ScCo2 on β-Ga2O3(001) by ML-r²SCAN with HSE06 band edges (remark: this method failed a lab check) → φ_Bn 0.0 eV
La2Ni3 on α-Ga2O3(0001) by ML-r²SCAN with HSE06 band edges (remark: this method failed a lab check) → φ_Bn 0.0 eV
V3Si/diamond (001) by ML-r²SCAN with HSE06 band edges (remark: this method failed a lab check) → φ_Bn 3.7 eV
Rh2P/6H-SiC (0001) by ML-r²SCAN with HSE06 band edges (remark: this method failed a lab check) → φ_Bn 1.1 eV
CaAl2/InAlAs2 (001) by ML-r²SCAN with HSE06 band edges (remark: this method failed a lab check) → φ_Bn 0.2 eV
LaRu2/β-Ga2O3 (100) by ML-r²SCAN with HSE06 band edges (remark: this method failed a lab check) → φ_Bn 0.1 eV
PtBi/4H-SiC (000-1) by ML-r²SCAN with HSE06 band edges (remark: this method failed a lab check) → φ_Bn 1.3 eV
Cr/ZnO (0001) by ML-r²SCAN with HSE06 band edges (remark: this method failed a lab check) → φ_Bn -0.4 eV
Pd/Ge (110) by ML-r²SCAN with HSE06 band edges (remark: this method failed a lab check) → φ_Bn 0.7 eV
HfPd3/InGaP2 (001) by ML-r²SCAN with HSE06 band edges (remark: this method failed a lab check) → φ_Bn 0.8 eV
PtSn2/Si (110) by ML-r²SCAN with HSE06 band edges (remark: this method failed a lab check) → φ_Bn 0.7 eV
YGa6/4H-SiC (0001) by ML-r²SCAN with HSE06 band edges (remark: this method failed a lab check) → φ_Bn 1.2 eV